ML-r²SCAN+rVV10 gives a fluorite-type NiSi$_2$ (111)/orthorhombic BiVO$_4$ (010) junction (remark: this method failed a lab check) a work of separation of 0.95 J/m².

ML-r²SCAN+rVV10 predicts that Cmce KO(110) on P212121 BaGeO3(001) (remark: this method failed a lab check) has a work of separation of 0.63 J/m².

ML-r²SCAN+rVV10 predicts that a bcc Ta (110)/post-perovskite CaPtO$_3$ (001) junction (remark: this method failed a lab check) has a work of separation of 5.63 J/m².

ML-r²SCAN+rVV10 gives a monoclinic Ca$_3$V$_2$O$_8$ (100)/chalcopyrite ZnSnSb$_2$ (101) junction (remark: this method failed a lab check) a work of separation of 0.56 J/m².

ML-r²SCAN+rVV10 predicts that an orthorhombic Ag$_2$O$_3$ (010)/tetragonal GeO$_2$ (100) junction (remark: this method failed a lab check) has a work of separation of 1.11 J/m².

ML-r²SCAN+rVV10 gives a trigonal Ge$_2$As$_2$Te$_5$ (0001)/monoclinic CuAl (001) junction (remark: this method failed a lab check) a work of separation of 1.11 J/m².

ML-r²SCAN+rVV10 predicts that a cubic MgSe$_2$ (100)/TiO$_2$ (101) [P4$_2$/mnm] junction, lattice match 2 (remark: this method failed a lab check) has a work of separation of 0.81 J/m².

ML-r²SCAN+rVV10 gives F-43m YNiSb(110) on Pn-3m Cu2O(111) (remark: this method failed a lab check) a work of separation of 2.31 J/m².

ML-r²SCAN+rVV10 predicts that an orthorhombic CaTi$_2$O$_4$ (001)/rhombohedral RbLaO$_2$ (10-14) junction (remark: this method failed a lab check) has a work of separation of 1.34 J/m².

ML-r²SCAN+rVV10 gives a cubic Ar (111)/orthorhombic Sc$_2$Se$_3$ (111) junction (remark: this method failed a lab check) a work of separation of 0.12 J/m².

ML-r²SCAN+rVV10 predicts that I-42d AgGaSe2(101) on F-43m HoAuSn(110), fit 2 (remark: this method failed a lab check) has a work of separation of 1.43 J/m².

ML-r²SCAN+rVV10 gives a cubic GaSb (110)/tetragonal SnO$_2$ (101) junction (remark: this method failed a lab check) a work of separation of 1.11 J/m².

ML-r²SCAN+rVV10 predicts that a TaN (10-10) [P-6m2]/rhombohedral Sr$_3$P$_2$O$_8$ (0001) junction (remark: this method failed a lab check) has a work of separation of 0.46 J/m².

ML-r²SCAN+rVV10 gives a fcc Cu (100)/cubic Cu$_3$TaS$_4$ (110) junction (remark: this method failed a lab check) a work of separation of 1.35 J/m².

ML-r²SCAN+rVV10 predicts that a zinc-blende ZnTe (111)B/tetragonal La$_2$Pd$_2$O$_5$ (110) junction (remark: this method failed a lab check) has a work of separation of 1.15 J/m².

ML-r²SCAN+rVV10 predicts that Pca21 ZrO2(100) on R-3m BaGeF6(01-12) (remark: this method failed a lab check) has a work of separation of 0.92 J/m².

ML-r²SCAN+rVV10 gives a rock-salt ThP (100)/orthorhombic BaMgF$_4$ (010) junction (remark: this method failed a lab check) a work of separation of 0.63 J/m².

ML-r²SCAN+rVV10 predicts that a tetragonal CdZnTe$_2$ (100) [zincblende (110)]/hexagonal NiSb (10-10) junction (remark: this method failed a lab check) has a work of separation of 0.66 J/m².

ML-r²SCAN+rVV10 predicts that a rhombohedral BaGeF$_6$ (01-12)/cubic ZnS (110) junction (remark: this method failed a lab check) has a work of separation of 0.37 J/m².

ML-r²SCAN+rVV10 predicts that Pnma SnSe(100) on C2/c Ta2O5(110) (remark: this method failed a lab check) has a work of separation of 0.64 J/m².

ML-r²SCAN+rVV10 predicts that a trigonal SnS$_2$ (0001)/TiO$_2$ (112) [I4$_1$/amd] junction (remark: this method failed a lab check) has a work of separation of 0.26 J/m².

ML-r²SCAN+rVV10 predicts that a tetragonal Ti$_4$O$_5$ (101)/cubic PbS (111) junction (remark: this method failed a lab check) has a work of separation of 2.66 J/m².

ML-r²SCAN+rVV10 predicts that the BaNiO₃(101̄0) [P6₃/mmc]/Tm₂O₃(110) [Ia3̄] interface (remark: this method failed a lab check) has a work of separation of 1.14 J/m².

ML-r²SCAN+rVV10 predicts that I4/mmm MoSi2(001) on P63mc BeO(10-10) (remark: this method failed a lab check) has a work of separation of 0.79 J/m².